This document contains no calculations or measurements, only machine-learned estimates of what each named method would give. Some random noise has been added.

Evaluating the work of separation for Pt (001) on O-terminated PdCoO2 (0001) with H at 8.5 atoms per nm² where the two meet (remark: not checked against measurements) with estimated r2SCAN gives 0.5 J m⁻².
The estimated HSE06 E<sub>b</sub> (energy released on pairing) for neutral defects for a Mn<sub>i</sub>-Al<sub>i</sub> pair in cubic yttrium oxide (No. 206) is 0.4 eV.
Estimated r2SCAN minimum segregation energy (interface minus semiconductor interior, at the most favourable site) for the PdTe/Si (111) heterointerface hosting the Sc interstitial (remark: an idealized interface): -3.5 eV.
The interfacial work of separation (both surfaces relaxed, impurity retained by the one that binds it more strongly) obtained with estimated r2SCAN for an overlayer of Bi (0001) on ZrSiO4 (101) with 8.8 atoms of S per square nanometre at the buried interface (remark: not checked against measurements) is 0.6 J m⁻².
Based on estimated HSE06, the binding energy (positive if they attract) (between neutral defects) for the N-Pd pair (N(O)–Pd(Sn)) in α-tin(II) oxide is estimated at 0.1 eV.
In this work, the interface segregation energy for the Sb-on-Si substitution at the interface of SiGe (001) with an overlayer of NiSb (remark: an idealized interface) at the estimated r2SCAN level is -1.19 eV.
Here the work of separation (relaxed, with the impurity staying on whichever surface gives the lower energy) for the Co (0001)-on-rutile-type TiO2 (100) interface carrying 8.6e14 atoms/cm² of N (remark: this method failed a lab check: a work of adhesion's change between two substrates) is given by estimated r2SCAN+rVV10 as 0.3 J m⁻².
Based on estimated HSE06, the binding energy (positive if they attract) (between neutral defects) for a Cu–B defect pair (Cu(C)–B(i)) in diamond (C) is estimated at about 5.7 eV.
Within estimated HSE06, the trapping energy (energy released when the neutral cluster binds one more neutral interstitial) for a vacancy whose nearest neighbours include two In in diamond cubic Si with an interstitial vanadium atom attached comes to about 1.88 eV.
If estimated r2SCAN is used for Pb (111)/B-terminated TaB2 (0001) with B at a coverage of 0.71 ML between film and substrate (remark: not checked against measurements), the resulting impurity-modified work of separation is 0.63 J m⁻².
Going by estimated r2SCAN, the relaxed separation work for Hf-terminated SrHfO3 (010) covered first with N at a dose of 7.5e14 cm^-2 and then with Pt (001) (remark: not checked against measurements) should be about 0.0 J m⁻².
According to estimated HSE06, the complex binding energy (positive means attraction) for neutral defects for a substitutional antimony impurity at the aluminum site paired with interstitial oxygen (Sb_Al–Oᵢ) in wurtzite aluminum nitride equals about 3.2 eV.
Checked the estimated r2SCAN+rVV10 impurity-modified work of separation for Zn (0001) on C49-type TiSi2 (001) with B at an areal density of 2.8 nm^-2 where the two meet (remark: this method has passed no lab check, and failed one on pairs that react) and got 1.24 J m⁻².
